Estimated by a model fitted to DFT

{"compound": "As₂Te₃(201)/cubic ZnS(110) interface", "method": "surrogate r2SCAN+rVV10", "work of separation W_sep [J m⁻²]": 0.24}
{"compound": "BaTe₃(100)/BaCl₂(001) interface", "method": "surrogate r2SCAN+rVV10", "work of separation W_sep [J m⁻²]": 0.31}